Surrogate-model predictions for possibly hypothetical materials (not calculations).

compound	symmetry	theory	remark	result
Mg2AlTl3Rh2F16	Pnc2	ML-r2SCAN	-	vt 2.0 km s⁻¹
Al-Zr-Ir compound AlZrIr2	P4/mmm	ML-r2SCAN	-	localised surface plasmon Q factor (−ε1/ε2) for 633 nm light 0.0
Mg-Zr-Zn compound Mg2Zr2Zn3	R-3m	ML-r2SCAN	-	elastic tensor component C11 146 GPa
La-Au-Sn compound La3AuSn3	C2/m	ML-r2SCAN	-	absorptance averaged over the solar spectrum in the opaque limit 50 %
C14H11NO3S	P-1	ML-r²SCAN+rVV10	-	mdh* 9 m_e
a-GeSiTe (atomic ratio Ge:Si:Te = 42:27:31)	-	ML-r²SCAN+rVV10	a learned potential made the glass	mean coordination number (MCN) 3
K2Pd(SH)6	P-3	ML-r²SCAN+SOC	-	spin-orbit-induced spin splitting in the valence band 0.0 meV
barium indium lanthanum sulfide Ba2InLaS5	Pnma	ML-r²SCAN+rVV10	-	electron effective mass along c 0.7 m_e
SnPa2S7O2	Ibam	ML-r²SCAN+rVV10 shifted to the HSE06 gap	-	direct absorption onset at α = 1 μm⁻¹ 1.8 eV
Ba3CaGa2Au4	P3m1	ML-r2SCAN	-	B/G 3.5
In2GeCl8	C2/m	ML-r²SCAN+rVV10	-	cohesive energy of the solid 3.0 eV per atom
caesium selenide	Fm-3m	ML-r2SCAN	-	highest long-wavelength LO phonon frequency ωLO 129 cm⁻¹
Nb2Hf4GeP3	Cmmm	ML-r2SCAN	-	elastic tensor component C12 106 GPa
Pd2Mn8Ti2Ca4Ba8O35	P1	ML-r²SCAN+U	-	effective hole mass along the crystallographic c axis 4 m_e
Ba-Ag-Au compound Ba3Ag2Au2	C2/m	ML-r2SCAN	-	density of states at the Fermi level 0.56 per eV per atom
Rb2TiTeO6	R3	ML-r²SCAN shifted to the HSE06 gap	-	ordinary refractive index at 589 nm 1.9
La3HfGe3B3O17	R3c	ML-r2SCAN	-	DOS-weighted average phonon frequency ωav 456 cm⁻¹
a-In23.4Zn12.6Mg4.3Ga3O56.6	-	ML-r²SCAN+rVV10	a learned potential made the glass	avg. bond length 2.09 angstrom
Y-Ga-Mg compound Y3Ga2Mg2	Immm	ML-r2SCAN	-	D_calc 4.4 g cm⁻³
LiZn2GeO4	P-6m2	ML-r2SCAN	-	interband part of Im ε(ω) at a photon energy of 0.75 eV 0.49
Co-Ir-Ag compound Co4Ir5Ag	P4/mmm	ML-r2SCAN	probably metallic, and in good metals electrons carry most of the heat	minimum lattice thermal conductivity 1.0 W/(m K)
AlY8Ca6Si10Ge5	I-4	ML-r2SCAN	-	interband part of Im ε(ω) at a photon energy of 0.5 eV 32
FeNa6Br6F2	Fm-3m	ML-r²SCAN+U+rVV10	-	energy of the next same-spin conduction band above the lowest conduction band 0.1 eV
ordered Cs1.5K1.5NpF8	P1	ML-r²SCAN shifted to the HSE06 gap	-	real part of the complex refractive index at 589 nm 1.5